Rough figures, taken from calculations and perturbed at random.

Estimated segregation energy normalised per defect for a Σ11(113) grain boundary in Cu with C in hole 1, in a 2-fold cell (approximate LDA (VASP, on a learned potential's structure, mesh ang: 40)): -0.90 eV.
Our approximate r2SCAN (Ansatz, on a learned potential's structure, coarse mesh) estimate of the segregation energy normalised per defect for a Σ3(111) grain boundary in Mo with O for its roomy atom, in a 2-fold cell is -2.18 eV.
In approximate HSE06 (VASP, on a learned potential's structure, coarse mesh), the segregation energy normalised per defect associated with a Σ17(530) grain boundary in Cu with O at interstitial site 1 is about -1.29 eV.
Here the segregation energy normalised per defect for a Σ3(112) GB in W with Si segregated to the large-volume substitutional site is given by approximate r2SCAN (Ansatz, on a learned potential's structure, grain ang: 18, mesh ang: 48) as about -0.3 eV.
In approximate r2SCAN (Ansatz, relaxing), the segregation energy normalised per defect associated with a (10-13) grain boundary in Ru with O for its roomy atom is about 0.34 eV.
For a Σ19(331) grain boundary in Rh with O at interstitial site 1, approximate r2SCAN (VASP, on a learned potential's structure, cutoff ev: 450, mesh ang: 32, semicore: True) gives the segregation energy normalised per defect as about -2.02 eV.
We consider a (10-14) GB in Ru (configuration 2) with interstitial O at site 2, for which the approximate LDA (VASP, on a learned potential's structure, grain ang: 14, relaxed ang: 3) segregation energy normalised per defect is -2.45 eV.
What does approximate HSE06 (VASP, on a learned potential's structure, coarse mesh) give for the segregation energy normalised per defect of a Σ7(123) grain boundary in W with H in hole 2? -0.8 eV.
Within approximate r2SCAN+rVV10 (Ansatz, mesh ang: 32), the segregation energy normalised per defect for a Σ11(113) grain boundary in Co with N in hole 1, in a 2-fold cell comes to -0.8 eV.
Note on a (10-11) grain boundary in Ru with C in hole 2 and N in hole 3: segregation energy normalised per defect with approximate r2SCAN is about -0.44 eV.
Applied to a Σ17(410) grain boundary in Ir, second form, with S in hole 1 and N for its roomy atom, in a 2-fold cell, approximate r2SCAN (VASP, on a learned potential's structure, cutoff ev: 450, mesh ang: 24) gives the segregation energy normalised per defect as -1.37 eV.
In this work, the segregation energy normalised per defect for the W Σ9(114) GB with interstitial O at site 1 at the approximate r2SCAN level is about -2.26 eV.
The value we adopt for the approximate r2SCAN (Ansatz, on a learned potential's structure, mesh ang: 32) segregation energy normalised per defect of a Σ3(112) GB in Mo with S segregated to the large-volume substitutional site is -1.2 eV.
